| Crystal | Symmetry | Theory | Permittivity at 633 nm (ε1) |
|---|---|---|---|
| tantalum ditelluride | P6_3/mmc | ML-r²SCAN+rVV10 | 9.1 |